ML estimates for real and hypothetical materials (not first-principles results).

Q: What does ML-HSE06 give for Nb2Te2O11 (C2/c, No. 15)?
A: The heat of formation is -1.7 eV atom⁻¹.

Q: What does ML-r2SCAN+rVV10 give for non-crystalline B2O3–ZnO–TiO2 (42.9 mol% B2O3, 38.6 mol% ZnO, 18.6 mol% TiO2) (remark: a learned potential made the glass)?
A: The mass density is 3.2 g/cm^3.

Q: What does ML-LDA give for the (001) surface of Mo4B3 (C2/m)?
A: The work function is 4.7 eV.

Q: What does ML-r2SCAN+rVV10 with HSE06 band edges give for the hexagonal Nb2AlC(0001)/tetragonal PdS(110) interface (remark: this method failed a lab check)?
A: The Schottky barrier to the conduction band is -0.1 eV.

Q: What does ML-r²SCAN give for Tl7GaSe7O14F10 (P4/nmm, No. 129)?
A: The ε(0) is 16.

Q: What does ML-r2SCAN+rVV10 give for amorphous Si72Al22Y6 oxide (remark: a learned potential made the glass)?
A: The mass density is 2.5 g/cm^3.

Task: estimate the ML-r2SCAN with HSE06 band edges result for CoSn2 on AlGaN2(10-10) (remark: this method failed a lab check).
Answer: Schottky barrier to the conduction band 2.0 eV

Task: estimate the ML-r2SCAN with HSE06 band edges result for an YRh2/CdSe(0001) Schottky contact (remark: this method failed a lab check).
Answer: Schottky barrier to the conduction band -0.5 eV

Task: estimate the ML-r2SCAN+rVV10 result for Mg(10-10)/1L HfS2.
Answer: unrelaxed W_sep 0.8 J/m²

Task: estimate the ML-r2SCAN+rVV10 result for Pnma Ca2Ge(011) on R-3m KTbS2(0001), fit 3 (remark: this method failed a lab check).
Answer: work of separation 0.7 J/m²

Task: estimate the ML-HSE06 with spin–orbit coupling result for In0.125Al0.875As0.5625P0.4375/AlSb0.9375P0.0625 grown on Al0.75Ga0.25Sb(001) (remark: this method failed a lab check).
Answer: valence band offset Ev(first layer) − Ev(second layer) -0.3 eV

Q: What does ML-r2SCAN+rVV10 give for amorphous Si64C36 at 2.430 g/cm³ (remark: a learned potential made the glass)?
A: The formation energy per atom (E_form) is 0.3 eV atom⁻¹.

Task: estimate the ML-HSE06 result for Be3Ti2O7 (P4/mmm, No. 123).
Answer: predicted energy band gap 3.3 eV

Q: What does ML-r2SCAN+rVV10 give for non-crystalline Si0.86Al0.08Y0.06O1.17N0.5 (remark: a learned potential made the glass)?
A: The mass density is 2.8 g/cm^3.

Task: estimate the ML-HSE06 result for N16H6O8Pb2 (C2/m, No. 12).
Answer: high-frequency dielectric constant 3.3

Task: estimate the ML-r2SCAN+rVV10 with HSE06 band edges result for Pt3Sn(111)/1L α-In2Se3 (octahedral In down) (remark: this method failed a lab check).
Answer: Schottky barrier to the conduction band -0.3 eV

Task: estimate the ML-r²SCAN result for Gd2Po4O11 (C2/c, No. 15) (evaluated at temperature T = 300 K).
Answer: phonon thermal conductivity of the isotopically pure crystal 1.8 W m⁻¹ K⁻¹

Task: estimate the ML-r²SCAN result for Mg30BeZnO32 (P4/mmm) (at 300 K).
Answer: phonon thermal conductivity of the isotopically pure crystal 30 W m⁻¹ K⁻¹

Task: estimate the ML-r2SCAN+U, with HSE06's ε∞ result for Pt2SiO5 (P4222, No. 93).
Answer: ε(0) 10

Task: estimate the ML-r2SCAN with hybrid band edges result for amorphous P2Si2O9 on GaN (remark: a learned potential made the glass; this method failed a lab check).
Answer: electron tunneling barrier 4.4 eV

Q: What does ML-r2SCAN+rVV10 give for amorphous Si45C49O6 at 2.610 g/cm³ (remark: a learned potential made the glass)?
A: The modulus of elasticity is 240 GPa.

Task: estimate the ML-HSE06 result for non-crystalline Al2O3–SiO2–La2O3 (44.4 mol% Al2O3, 41.3 mol% SiO2, 14.3 mol% La2O3) (remark: a learned potential made the glass).
Answer: predicted E_gap (incl. tail states) 5.5 eV

Task: estimate the ML-r2SCAN+rVV10 with HSE06 band edges result for Bi(0001) on HfGeO4(001) (scheelite structure).
Answer: Schottky barrier to the conduction band 1.7 eV

Q: What does ML-r²SCAN give for Zn4CuPd3 (Fm-3m, No. 225)?
A: The ωp is 7.6 eV.